Estimated by a model fitted to DFT

ML-estimated r²SCAN gives N interstitial migration in bixbyite In2O3 (space group #206) (charge state -1) a migration barrier of 1.82 eV.

surrogate HSE06 predicts that a vacancy of Sc next to a vacancy of Sc in cubic Sc2O3 (space group Ia-3) (remark: shallow levels aren't counted) has a transition level above valence band (0/-2) of 1.82 eV.

ML-predicted HSE06 predicts that the Cu-Y pair (Cu_{i}–Y_{i}) in cubic Y2O3 has a binding energy (positive if they attract) (Cu_i(+1) + Y_i(+1) → Cu_i–Y_i(+2)) of 0.95 eV.

surrogate HSE06 predicts that the B-Mo pair (B_{W}–Mo_{W}) in 2H-WSe2 (space group #194) (remark: shallow levels aren't counted) has a transition level above valence band (-2/-3) of 1.2 eV.

ML-HSE06 predicts that I migration by the vacancy mechanism in HfO2 (space group P21/c) (monoclinic, on O's site, paired with a vacancy of O, charge +3) has a migration barrier of 2.71 eV.

ML-predicted HSE06 gives the Ge-Li pair (Ge_{In}–Li_{Ga}) in InGaZnO4 (space group #10) (alloy in an ordered configuration) a binding energy (positive if they attract) (Ge_In(+1) + Li_Ga(-2) → Ge_In–Li_Ga(-1)) of 0.76 eV.

surrogate HSE06 predicts that F on O's site next to interstitial Be in Si2N2O (space group Cmc21) has a binding energy (positive if they attract) (F_O(+1) + Be_i(0) → F_O–Be_i(+1)) of 2.91 eV.

surrogate HSE06 gives the Cu-Fe pair (Cu_{W}–Fe_{i}) in 2H-WS2 a binding energy (positive if they attract) (between neutral defects) of 2.93 eV.

estimated HSE06 gives the Be-Ni pair (Be_{i}–Ni_{i}) in zinc blende SiGe (alloy in an ordered configuration) (remark: shallow levels aren't counted) a transition level above valence band (+2/0) of 0.27 eV.

ML-HSE06 gives the Ga-Ge pair (Ga_{La}–Ge_{Al}) in rhombohedral LaAlO3 a binding energy (positive if they attract) (Ga_La(+1) + Ge_Al(+1) → Ga_La–Ge_Al(+2)) of -0.01 eV.

estimated r²SCAN predicts that Sn migration by the interstitial mechanism in TiO2 (space group I41/amd) (anatase, charge +2) has a migration barrier of 1.14 eV.

ML-estimated HSE06 gives a vacancy of Ga next to interstitial Cu in CuAu-I ordered InGaAs2 (space group P-4m2) (an ordered alloy) (remark: shallow levels aren't counted) a transition level below conduction band (0/-1) of 0.62 eV.

estimated HSE06 gives the W-K pair (W_{Sn}–K_{i}) in tetragonal SnO a binding energy (positive if they attract) (between neutral defects) of 0.14 eV.

estimated HSE06 predicts that the Be-Te pair (Be_{Si}–Te_{Si}) in 4H-SiC (space group #186) has a binding energy (positive if they attract) (Be_Si(-2) + Te_Si(+2) → Be_Si–Te_Si(0)) of 2 eV.

ML-r²SCAN gives V_{C}-mediated Al_{C} diffusion in diamond-cubic C (space group #227) (charge state 0) a migration barrier of 8.02 eV.

estimated HSE06 predicts that the Ba-Cl pair (Ba_{Zr}–Cl_{O}) in m-ZrO2 has a binding energy (positive if they attract) (between neutral defects) of 4.01 eV.

ML-predicted HSE06 gives Br interstitial migration in α-quartz SiO2 (space group #154) (charge state -1) a migration barrier of 0.25 eV.

ML-estimated HSE06 predicts that Zn on Ga's site next to interstitial Ni in zinc-blende GaP (space group F-43m) has a binding energy (positive if they attract) (Fermi level at the conduction band's bottom) of 0.18 eV.

ML-predicted HSE06 gives the In-Ti pair (In_{Si}–Ti_{Si}) in beta-Si3N4 (remark: shallow levels aren't counted) a transition level above valence band (-2/-3) of 5.77 eV.

surrogate HSE06 gives the vacancy-vacancy pair (V_{Ga}–V_{Ga}) in wurtzite GaN (remark: shallow levels aren't counted) a transition level below conduction band (-1/-2) of 1.5 eV.

ML-estimated HSE06 gives W interstitial migration in zinc blende ZnS (space group #216) (charge state +2) a migration barrier of 1.14 eV.

ML-HSE06 predicts that the F-Sb pair (F_{N}–Sb_{B}) in cubic BN has a binding energy (positive if they attract) (F_N(-1) + Sb_B(0) → F_N–Sb_B(-1)) of 4.51 eV.

ML-HSE06 predicts that Li on Ca's site next to Na on Ca's site in CaF2 (space group Fm-3m) has a binding energy (positive if they attract) (Li_Ca(-1) + Na_Ca(-1) → Li_Ca–Na_Ca(-2)) of -0.22 eV.

estimated HSE06 predicts that Cl on O's site next to Y on Zn's site in wurtzite ZnO (space group P63mc) has a binding energy (positive if they attract) (Fermi level at the conduction band's bottom) of -0.66 eV.